compound, functional, valence band offset ΔE_v (positive if lower in Bi2Te3) [eV]
RbCl(100)/Bi2Te3(0001) interface, ML-r2SCAN+rVV10 with HSE06 band edges, -1.9